Machine-learning estimates, not calculations

Calculations on hexagonal NbB₂ (10-11) with a hexagonal NbAu₂ (10-11) overlayer with ML-estimated r²SCAN+rVV10 yield an ideal work of separation of 3.15 J/m2.
Calculations on orthorhombic SrCaSn (001) with a tetragonal SnO (001) overlayer with ML-estimated r²SCAN+rVV10 yield an ideal work of separation of 0.49 J/m2.
Calculations on the Re (0001)/Sr-terminated SrHfO₃ (101) (orthorhombic perovskite type) interface with ML-estimated r²SCAN+rVV10 (remark: this method failed a lab check: a work of adhesion's change between two substrates) yield an ideal work of separation of 1 J/m2.
With ML-estimated r²SCAN+rVV10, we obtain for NaCl-type ThGe (100) with a cubic VH₂ (110) overlayer an ideal work of separation of 2.48 J/m2.
Calculations on hexagonal Zr₅Si₃ (10-10) with a hexagonal Mo₂GaC (0001) overlayer with ML-estimated r²SCAN+rVV10 yield an ideal work of separation of 5.01 J/m2.
Calculations on tetragonal CaMoO₄ (001) with a bcc Mo (110) overlayer with ML-estimated r²SCAN+rVV10 (remark: this method failed a lab check: work of separation) yield an ideal work of separation of 1.72 J/m2.
With ML-estimated r²SCAN+rVV10, we obtain for P63/mmc CrSb(10-10) on Cccm SrGa2Te4(110) (remark: this method failed a lab check: work of separation) an ideal work of separation of 0.74 J/m2.
With ML-estimated r²SCAN+rVV10, we obtain for rhombohedral PrAlO₃ (10-14) with a rhombohedral Y₂C (10-14) overlayer (remark: this method failed a lab check: work of separation) an ideal work of separation of 1.5 J/m2.
Calculations on cubic Li₃Sb (111) with a hexagonal SrPd₅ (0001) overlayer with ML-estimated r²SCAN+rVV10 (remark: this method failed a lab check: work of separation) yield an ideal work of separation of 2.1 J/m2.
With ML-estimated r²SCAN+rVV10, we obtain for orthorhombic GeF₂ (101) with an orthorhombic W₂C (010) overlayer (remark: this method failed a lab check: work of separation) an ideal work of separation of 2.24 J/m2.
With ML-estimated r²SCAN+rVV10, we obtain for the Ca (111)/Ta₂O₅ (100) (B-type pentoxide type) interface (remark: this method failed a lab check: a work of adhesion's change between two substrates) an ideal work of separation of 1.82 J/m2.
Calculations on R-3m KLaO2(10-14) on P-3m1 SrZn2As2(0001) with ML-estimated r²SCAN+rVV10 yield an ideal work of separation of 0.84 J/m2.